Approximate values from a learned model for real and hypothetical materials (not calculations)

At the ML-r2SCAN meta-GGA level, the (111) surface of BaF2 (barium difluoride) [Fm-3m] shows a predicted gap at face of 6.94 eV.
At the ML-r²SCAN+U level, the (01-12) surface of Ba3MgNb2O9 (barium magnesium niobium oxide) [P-3m1] shows a predicted gap at face of 3.21 eV.
At the ML-r²SCAN+rVV10 level, the (201) surface of FrRh5S8 [C2/m] shows a predicted gap at face of 0.11 eV.
At the ML-r²SCAN+rVV10 level, a (100)-oriented orthorhombic antiperovskite Ca3OSi surface [Pnma] shows a predicted gap at face of 0.17 eV.
According to ML-r2SCAN meta-GGA, a (001)-oriented AsP3Sn2Zn2 surface [C2] has a predicted gap at face of 0.85 eV.
According to ML-r2SCAN meta-GGA, the (100) surface of Ca3BePF5 [Iba2] has a predicted gap at face of 2.06 eV.
At the ML-r²SCAN+rVV10 level, a (11-20)-oriented AlInTe2 surface [P63mc] shows a predicted gap at face of 0.77 eV.
According to ML-r2SCAN meta-GGA, a (10-10)-oriented trigonal potassium germanium fluoride surface has a predicted gap at face of 6.86 eV.
According to ML-r2SCAN meta-GGA, the (11-20) surface of ZnGaAsS [R3m] has a predicted gap at face of 1.50 eV.
According to ML-r2SCAN meta-GGA, the (30-1) surface of ErHo3S6 [P21/m] (remark: 4f levels left out) has a predicted gap at face of 0.79 eV.
At the ML-r²SCAN+rVV10 level, the (001) surface of Ba4Ga2Te2S5 [P4/mbm] shows a predicted gap at face of 1.91 eV.
At the ML-r2SCAN meta-GGA level, a (001)-oriented CeN3P surface [C2/c] shows a predicted gap at face of 0.92 eV.
According to ML-r²SCAN+rVV10, a (001)-oriented BaBi2O4 surface [Pnma] has a predicted gap at face of 2.64 eV.
According to ML-r2SCAN meta-GGA, the (012) surface of BaSiO3 [P21/c] has a predicted gap at face of 4.10 eV.
According to ML-r²SCAN+rVV10, the (010) surface of C8F6Br2Cl2CuN4 [P21/c] has a predicted gap at face of 1.29 eV.
According to ML-r2SCAN meta-GGA, the (1-12) surface of SrCa3Cu2W2O12 [P-1] has a predicted gap at face of 0.69 eV.
According to ML-r²SCAN+U, the (100) surface of InPO4 [I41md] has a predicted gap at face of 2.59 eV.
According to ML-r²SCAN+U, a (01-12)-oriented CdF6Pd surface [R-3] has a predicted gap at face of 2.05 eV.
According to ML-r2SCAN meta-GGA, the (20-1) surface of H2USe2O10 [C2/m] has a predicted gap at face of 2.46 eV.
According to ML-r2SCAN meta-GGA, a (101)-oriented Na4Se4Sn surface [C2] has a predicted gap at face of 2.09 eV.
According to ML-r²SCAN+rVV10, a (0001)-oriented Li2O8PbSe2 surface [R-3m] has a predicted gap at face of 4.41 eV.
According to ML-r2SCAN meta-GGA, a (100)-oriented Gd3S5Tl surface [C2/m] has a predicted gap at face of 2.04 eV.
At the ML-r2SCAN meta-GGA level, a (11-1)-oriented Al5N6Y surface [C2/m] shows a predicted gap at face of 2.44 eV.
At the ML-r²SCAN+U level, a (0001)-oriented MnO24P6Sn4 surface [R-3] shows a predicted gap at face of 2.38 eV.
At the ML-r2SCAN meta-GGA level, the (130) surface of CsLiWO4 (lithium cesium tungstate) [Cc] shows a predicted gap at face of 5.03 eV.
According to ML-r2SCAN meta-GGA, a (101)-oriented Al3Na4Sb3Te surface [I-42m] has a predicted gap at face of 1.04 eV.
According to ML-r²SCAN+U, the (010) surface of LiNiPO4 [Cmcm] has a predicted gap at face of 2.95 eV.
At the ML-r2SCAN meta-GGA level, a (100)-oriented BHg2MgS4 surface [I-4] shows a predicted gap at face of 0.78 eV.
At the ML-r²SCAN+U level, a (001)-oriented BaCrO8P2Zn surface [P-1] shows a predicted gap at face of 2.42 eV.
According to ML-r²SCAN+U, the (100) surface of AgCu2Mo3O12 [P-1] has a predicted gap at face of 0.40 eV.
According to ML-r²SCAN+U, a (0001)-oriented C2CdNiO6 surface [R-3] has a predicted gap at face of 2.65 eV.
According to ML-r²SCAN+rVV10, a (010)-oriented Cl9Cs3Cu2Mo surface [P-1] has a predicted gap at face of 0.44 eV.